# A fitted model's guesses (not first-principles results)

| compound | space group | case | theory | remark | result |
|---|---|---|---|---|---|
| Ta5Tm6C11 | C2/m | - | ML-HSE06 | 4f levels left out | predicted energy gap 0.00 eV |
| FeBi2SrO6(02-21) surface | R3 | - | ML-r2SCAN | - | nitrogen adsorption energy calculated with the r²SCAN functional 1.74 eV |
| Rb9Cs2Fr4I3O18 | P63/m | - | ML-r2SCAN | - | predicted energy gap 2.02 eV |
| Ni2Se(111) surface | Pnma | - | ML-RPBE | - | E_ads(O) from RPBE 1.43 eV |
| KBiMoO8S | I-4 | - | ML-r2SCAN | - | mh 2.07 m_0 |
| vanadium (V) | P42/mnm | (201) facet | ML-PBEsol | - | surface energy σ 2.92 J m-2 |
| crystalline PdRu on amorphous HfO2 with 7 O/nm² between them | - | - | ML-r2SCAN | a learned potential made the glass; this method failed a lab check | effective metal work function 6.01 eV |
| Zr2Sr3Ba9S4O27 | Cm | - | ML-r2SCAN | - | electron effective mass m* 1.48 m_0 |
| Cs4TbSnF11 | P-3 | at 300 K | ML-r2SCAN | - | monoisotopic lattice thermal conductivity 0.59 W m-1 K-1 |
| amorphous Ta0.52Bi0.3B0.18O2.02 | - | - | ML-r²SCAN with HSE06's shift | a learned potential made the glass; this method failed a lab check | predicted optical gap E_opt from Tauc extrapolation 4.29 eV |
| amorphous Si0.73Ti0.21Bi0.06O1.97 | - | - | ML-r2SCAN | a learned potential made the glass | static dielectric constant 5.92 |
| amorphous SiO2/HfO2 with an oxide layer of 50% Mg and 50% Co, at 3.6×10¹⁴ cations/cm² | - | - | ML-r2SCAN | a learned potential made the glass; this method failed a lab check; the HfO2 is largely crystalline | shift in threshold voltage -0.318 V |
| copper scandium oxide (CuScO2) | P63/mmc | H_{i} | ML-HSE06 | further charges may be stable | (0/−1) charge transition level above the VBM 2.05 eV |
| P63/mcm Zr5Si3(0001) on R-3m LiCoO2(0001) | - | - | ML-r²SCAN+rVV10 with HSE06 band edges | this method failed a lab check | ΦBn 0.94 eV |
| film of lithium (110) on lanthanum aluminate (11−20) | - | - | ML-r²SCAN+rVV10 with HSE06 band edges | - | ΦBn 0.67 eV |
| AlGdRb6K4O8 | P21/c | - | ML-r2SCAN | - | electron effective mass m* 0.47 m_0 |